Output of a DFT surrogate for materials that may not exist

When PmMgAg4 (F-43m) is calculated with ML-r2SCAN, the interband ε2 (0.5 eV) is 75. When Eu3Mg6BeAs2O13 (Pmma) is calculated with ML-r2SCAN, the interband ε2 (0.5 eV) is 1.94. When FeCoMn4 (P4/mmm, no. 123) is calculated with ML-r2SCAN, the interband ε2 (0.5 eV) is 41.3. We ran ML-r2SCAN on CaScMg2 (P4/mmm, no. 123) and found that its interband ε2 (0.5 eV) is 53. We ran ML-r2SCAN on Sm3Ta14Cr12Ru (Pnma, no. 62) and found that its interband ε2 (0.5 eV) is 80. When La3Ga2In (C2/m) is calculated with ML-r2SCAN, the interband ε2 (0.5 eV) is 49. We ran ML-r2SCAN on Sc2Zn8Ge2SbAs (Pmmm, no. 47) and found that its interband ε2 (0.5 eV) is 46. When SrIr2 (Fd-3m, no. 227) is calculated with ML-r2SCAN, the interband ε2 (0.5 eV) is 43.1. When Cu4ZnAl (Amm2, no. 38) is calculated with ML-r2SCAN, the interband ε2 (0.5 eV) is 53. When Y2AgGa (Fm-3m) is calculated with ML-r2SCAN, the interband ε2 (0.5 eV) is 37.3. We ran ML-r2SCAN on Pd2CoGe (P4/mmm, no. 123) and found that its interband ε2 (0.5 eV) is 39.1. We ran ML-r2SCAN on TbRuMo (Pnma, no. 62) and found that its interband ε2 (0.5 eV) is 75.